Output of a DFT surrogate for possibly hypothetical materials (not simulated directly):

With ML-DFT-HSE06, we obtain for Ni2Rh2Zn3Si (P63/mmc) a predicted bandgap energy of 0.00 eV.
Calculations on Rb$_{2}$LiAl$_{3}$F$_{12}$ (R-3m, no. 166) with ML-DFT-HSE06 yield a predicted bandgap energy of 9.60 eV.